Read every value below as a machine-learned estimate of what the stated method would give, not as a calculation or measurement. Some random noise has been added.

For a system consisting of the TiN(001)-on-Ta$_{2}$C(01-11) (anti-CdI2 type) interface carrying Cl impurities at 6.7e14 cm⁻² (remark: this method has passed no lab check, and failed one on pairs that react), the surrogate r²SCAN+rVV10 relaxed film-substrate work of separation is 0.6 J/m2.
The table lists the surrogate r2SCAN meta-GGA work of separation for Ag(001) on WO$_{2}$(111) (tugarinovite type) with an amount of N equivalent to 0.92 ML between them (remark: not checked against measurements) as 0.7 J/m2.
The surrogate r2SCAN meta-GGA data give the segregation energy (best interface site versus semiconductor bulk, negative values favour pile-up) for Sc at an interstitial site at the interface of Ge(001) with an overlayer of ZrGe (remark: an idealized interface) as -2.18 eV.
Result for a pair made of a titanium interstitial defect and a substitutional cobalt impurity at the scandium site (Tiᵢ–Co_Sc) in C-type Sc₂O₃, surrogate HSE06 hybrid DFT level, binding energy E_b (neutral pair from neutral constituents, energy released on pairing): 3.9 eV.
For a system consisting of Mg substituting for Si at the junction of TaGe$_{2}$ and Si(110) (remark: an idealized interface), the surrogate r2SCAN meta-GGA interfacial dopant segregation energy is -3.05 eV.
